Estimated by a model fitted to DFT

At the estimated r2SCAN+rVV10 level, an In(001)/YGe(111) junction shows an ideal work of separation (W<sub>sep</sub>) of 1.28 J/m^2.

According to estimated r2SCAN+rVV10, P2/c ScNbO4(010) on Fm-3m KI(100) has an ideal work of separation (W<sub>sep</sub>) of 0.6 J/m^2.

According to estimated r2SCAN+rVV10, P6222 NbSi2(10-10) on Pnma BaCl2(100) (remark: this method failed a lab check: work of separation) has an ideal work of separation (W<sub>sep</sub>) of 0.76 J/m^2.

At the estimated r2SCAN+rVV10 level, an IrO<sub>2</sub>(110)/SrGeO<sub>3</sub>(10-1) junction (remark: this method failed a lab check: work of separation) shows an ideal work of separation (W<sub>sep</sub>) of 1.31 J/m^2.